Machine-learning estimates, not calculations

Calculations on zinc blende-type SiC(110) with a Co(0001) overlayer with surrogate r²SCAN+rVV10 (remark: this method failed its lab check) yield an interfacial work of separation of 3.52 J/m^2.
With surrogate r²SCAN+rVV10, we obtain for MgPd(110) (Pm-3m) on top of CoSb3(110) (Im-3) (remark: this method failed a lab check: work of separation) an interfacial work of separation of 1.91 J/m^2.
With surrogate r²SCAN+rVV10, we obtain for F-43m InAs(110) on I4/mmm La2O2Te(103) an interfacial work of separation of 0.57 J/m^2.
With surrogate r²SCAN+rVV10, we obtain for Pd(111) (Fm-3m) on top of PtSi(011) (Pnma) an interfacial work of separation of 3.68 J/m^2.
With surrogate r²SCAN+rVV10, we obtain for Zn(0001) (P63/mmc) on top of B13C2(0001) (R-3m) an interfacial work of separation of 2.31 J/m^2.
Calculations on HfO2(100) (Pca21) on top of TlAgTe(100) (Pnma) with surrogate r²SCAN+rVV10 yield an interfacial work of separation of 0.43 J/m^2.
With surrogate r²SCAN+rVV10, we obtain for Pm-3m NbIr3(111) on Fd-3m LaMg2(111) an interfacial work of separation of 3.35 J/m^2.
With surrogate r²SCAN+rVV10, we obtain for Im-3m Ra(100) on Cmce Bi2TeO6(010) (remark: this method failed a lab check: work of separation) an interfacial work of separation of 2.47 J/m^2.